Mn3Ge2Se6 in P-31c / ML-r2SCAN+rVV10 / G-modulus: 25 GPa